Please note that all values here are machine-learned estimates of the indicated method's results, not actual calculations or measurements. Some random noise has been added.

For N on the Si sublattice at the interface between HfGe2 and Si(001) (remark: an idealized interface), we find the estimated r2SCAN bulk-to-interface transfer energy (dopant energy at the best interface site minus that in the semiconductor) to be -1.44 eV.
Note on Cu(111) on trigonal boria-type B2O3(01-11) with 1.3e15 atoms/cm² of O trapped beneath the film (remark: not checked against measurements): work of separation with estimated r2SCAN is about 0.1 J/m².
According to estimated HSE06, the pairwise binding energy for a pair of adjacent defects in cubic BN comprising substitutional La on the B site and Re on the B sublattice (remark: all defects neutral) equals 0.4 eV.
Within the estimated r2SCAN approximation, the dopant segregation energy for the Bi_Si substitutional defect at the interface between NbC and Si(001) (remark: an idealized interface) takes the value -1.1 eV.
Estimated r2SCAN predicts the relaxed separation work (lower of the values for leaving the impurity on the film or on the substrate) for an interface holding an amount of C equivalent to 1/4 ML between Ag(001) and Sr-ended orthorhombic perovskite-type SrHfO3(010) (remark: not checked against measurements) to be 0.06 J/m².
At the estimated HSE06 level, the defect-pair binding energy for a complex of vanadium occupying one Ge site and Be on the Si sublattice at nearest-neighbour separation in SiGe (F-43m) (remark: all defects neutral) is 1.39 eV.
For the capture energy (drop in energy on adding one neutral interstitial to the neutral cluster) for one Pt atom in an interstitial position held at a vacancy decorated with two Bi on adjacent substitutional sites in Si (Fd-3m), the estimated HSE06 value is 2.7 eV.
The entry for the Zr interstitial held at the vacancy-centred B4V cluster in Ge (Fd-3m) records the estimated HSE06 interstitial binding energy (relative to the existing neutral cluster and a distant neutral interstitial, positive if bound) as about 4.9 eV.
The short answer is that the estimated HSE06 neutral-state binding energy for HfSiO4 containing interstitial vanadium and a single Zn interstitial as nearest neighbours is -0.23 eV.
